Estimates, from a fitted model

# ML-estimated formation energy [eV/atom]; ML-estimated melting point [K]; ML-estimated Debye θ [K]; ML-estimated thermal conductivity [W/(m K)]
SnAu3: -0.10 885 140 41
CsAuF4: -1.88 638 140 0.9
S12Si: -0.18 419 200 1.8
Rh2Se3: -0.46 1376 300 4.0
TiFeI3Cl4: -1.09 570 140 0.9
SiH4S2O10: -1.62 572 430 1.8
Hf3Nb: -0.06 1995 150 15
Ca2O3 [Pnnm, no. 58]: -2.67 1800 550 5.6
RbAgTe: -0.70 1072 160 1.0
Cs2RbTbCl6: -2.48 1147 160 0.68
NiAg2PbS4: -0.26 889 180 0.67
SrAlGeO4F: -3.08 1762 510 3.1
Fe(BiS2)2: -0.42 1079 210 1.1
Sn3S5: -0.53 1019 230 1.5
Co2VBi: 0.00 1341 240 10
Cs2NaBBr6 [Fm-3m, no. 225]: -1.57 697 130 0.41
Na2RuBr5: -1.10 671 140 0.80
vacancy-ordered double perovskite Rb2RuCl6: -1.51 742 150 0.8
SrBi2: -0.67 1042 150 11
Ce2STe2 [P-3m1, no. 164]: -1.95 1804 200 1.1
HoCoS3: -1.39 1473 330 2.4
MnTa4O8: -2.65 1997 380 3.2
CaN2V: -1.30 2088 580 10
HfAl0.9Rh2.1: -1.06 2198 300 24
Sr2WGa [Fm-3m]: -0.04 1153 160 4.2
RbSbBrCl5: -1.23 523 130 0.71
Na2SnCoO4: -1.81 1598 470 3.9
TmOF: -4.23 2378 400 5.4
Ca5Fe3: 0.07 934 240 6.7
Y5O3: -2.44 2237 390 7.5
AlOF: -3.73 1807 830 25
Ni(PO3)2: -2.20 1331 560 5.8